Machine-learning estimates, not calculations

## Pm-3m LaSn3(110)/Fd-3m Ge(100) stack
estimated r2SCAN+rVV10 results
remark: this method failed a lab check: work of separation
work of separation: 1.57 J/m²

## Fm-3m Tl2PtCl6(110)/Fm-3m Mg2Sn(110) stack
estimated r2SCAN+rVV10 results
work of separation: 1.13 J/m²

## Ru(0001)/B-terminated aluminium diboride-structured ScB2(0001) interface
estimated r2SCAN+rVV10 results
remark: this method has passed no lab check, and failed one on pairs that react
work of separation: 5.86 J/m²

## P63/mmc Hf3Al3C5(0001)/P-31c Ti6O(0001) stack
estimated r2SCAN+rVV10 results
work of separation: 3.31 J/m²